crystal, space group, theory, remark, top optical phonon [cm-1]
Sc7Mo9O24, P1, ML-r2SCAN+U, without LO-TO splitting, 673
Pd(MoO4)2, C2/m, ML-r2SCAN+rVV10, without LO-TO splitting, 985
Sr3CaSn4O12, R-3c, ML-r2SCAN, without LO-TO splitting, 753
Sr2MgMoO6 (strontium magnesium molybdate), I4/m, ML-r2SCANh, without LO-TO splitting, 841